Neural-network predictions for possibly hypothetical materials (not calculations):

amorphous S87Ag13 oxide; ML-r2SCAN+rVV10 (remark: a learned potential made the glass); Young's modulus 40.8 GPa
amorphous 65Nb₂O₅–35B₂O₃ (mol%); ML-r2SCAN+rVV10 (remark: a learned potential made the glass); Young's modulus 58 GPa
amorphous Si76Ba16Al8 oxynitride with 71% N; ML-r2SCAN+rVV10 (remark: a learned potential made the glass); Young's modulus 137 GPa
amorphous 57.9B₂O₃–16.8Bi₂O₃–12.1Al₂O₃–13.1TiO₂ (mol%); ML-r2SCAN+rVV10 (remark: a learned potential made the glass); Young's modulus 49.7 GPa
a-In₁₅Sb₂₃S₆₂; ML-r2SCAN+rVV10 (remark: a learned potential made the glass); Young's modulus 26.6 GPa
amorphous Al58Sr42 oxide; ML-r2SCAN+rVV10 (remark: a learned potential made the glass); Young's modulus 81 GPa
amorphous Hf79Ti21 oxynitride with 7% N; ML-r2SCAN+rVV10 (remark: a learned potential made the glass); Young's modulus 150 GPa
amorphous Co₆₂Y₁₅Al₈W₁₅ alloy; ML-r2SCAN meta-GGA (remark: a learned potential made the glass; the modulus is about 15% above a fully relaxed glass's); Young's modulus 115 GPa
amorphous 69.4SnO₂–19.7ZnO–3.6In₂O₃–7.3MgO (mol%); ML-r2SCAN+rVV10 (remark: a learned potential made the glass); Young's modulus 123 GPa
amorphous 50.5PbO–37.1TiO₂–9.3WO₃–3.1La₂O₃ (mol%); ML-r2SCAN+rVV10 (remark: a learned potential made the glass); Young's modulus 46.0 GPa
amorphous Bi₃₄Sb₂₁Hf₄₅ alloy; ML-r2SCAN+rVV10 (remark: a learned potential made the glass); Young's modulus 60 GPa
amorphous Sr67Bi25Al8 oxide; ML-r2SCAN+rVV10 (remark: a learned potential made the glass); Young's modulus 47.9 GPa
amorphous Ge37In27Sn21Zr15 oxide; ML-r2SCAN+rVV10 (remark: a learned potential made the glass); Young's modulus 102 GPa
amorphous C46Nb29Hf25 oxide; ML-r2SCAN+rVV10 (remark: a learned potential made the glass); Young's modulus 61 GPa
amorphous W₄₂Ti₁₈Zr₂₃Al₁₇ alloy; ML-r2SCAN meta-GGA (remark: a learned potential made the glass; the modulus is about 15% above a fully relaxed glass's); Young's modulus 129 GPa
amorphous 35.1Al₂O₃–41.9HfO₂–23SiO₂ (mol%); ML-r2SCAN+rVV10 (remark: a learned potential made the glass); Young's modulus 134 GPa
amorphous Ta39Sb10Se51; ML-r2SCAN+rVV10 (remark: a learned potential made the glass); Young's modulus 56 GPa
amorphous W₇₁B₁₈Zr₁₁ alloy; ML-r2SCAN meta-GGA (remark: a learned potential made the glass; the modulus is about 15% above a fully relaxed glass's); Young's modulus 221 GPa
amorphous 37.9Y₂O₃–48.5ZrO₂–13.6Ta₂O₅ (mol%); ML-r2SCAN+rVV10 (remark: a learned potential made the glass); Young's modulus 121 GPa
amorphous Ta80Pt20 oxide; ML-r2SCAN+rVV10 (remark: a learned potential made the glass); Young's modulus 90 GPa
amorphous In51Y49 oxide; ML-r2SCAN+rVV10 (remark: a learned potential made the glass); Young's modulus 109 GPa
amorphous Ti37Zr33Hf20Y10 oxide; ML-r2SCAN+rVV10 (remark: a learned potential made the glass); Young's modulus 133 GPa
a-Ge₃₀Si₃₉Se₃₁; ML-r2SCAN+rVV10 (remark: a learned potential made the glass); Young's modulus 60 GPa
amorphous Si60Al40 oxynitride with 21% N; ML-r2SCAN+rVV10 (remark: a learned potential made the glass); Young's modulus 126 GPa